Task: estimate the ML-r²SCAN+rVV10 shifted to the HSE06 gap result for Ir3InS6 [R3m].
Answer: long-wavelength refractive-index anisotropy 0.175

Task: estimate the ML-r²SCAN shifted to the HSE06 gap result for AsO2(OH) [Fdd2].
Answer: long-wavelength refractive-index anisotropy 0.057

Task: estimate the ML-r²SCAN shifted to the HSE06 gap+SOC result for Ca2ZnAsSb [Pmmn].
Answer: long-wavelength refractive-index anisotropy 0.48

Task: estimate the ML-r²SCAN+rVV10 shifted to the HSE06 gap result for C9H6Se2O [P-1].
Answer: long-wavelength refractive-index anisotropy 0.56

Task: estimate the ML-r²SCAN shifted to the HSE06 gap result for La3YO6 [P2_1/c].
Answer: long-wavelength refractive-index anisotropy 0.034

Task: estimate the ML-r²SCAN+rVV10 shifted to the HSE06 gap result for AsTe6BrF6 [P2/c].
Answer: long-wavelength refractive-index anisotropy 0.66

Task: estimate the ML-r²SCAN+rVV10 shifted to the HSE06 gap result for W3Se4S2 [P3m1].
Answer: long-wavelength refractive-index anisotropy 0.72

Task: estimate the ML-r²SCAN+rVV10 shifted to the HSE06 gap result for AgKSnS3 [P-1].
Answer: long-wavelength refractive-index anisotropy 0.163